Crystal; Functional; Remark; n-type Schottky barrier height [eV]
1L-BiOI on an AuAl2(111) electrode; ML-r2SCAN+rVV10 with HSE06 band edges; this method failed a lab check; -0.55
monolayer Bi2Se3 on Ga(010); ML-r2SCAN+rVV10 with HSE06 band edges; this method failed a lab check; -0.79
monolayer PtSe2 on NbC(100); ML-r2SCAN+rVV10 with HSE06 band edges; this method failed a lab check; 0.55
1L-MoSSe (S side down) on a HfSiS electrode; ML-r2SCAN+rVV10 with HSE06 band edges; this method failed a lab check; 0.48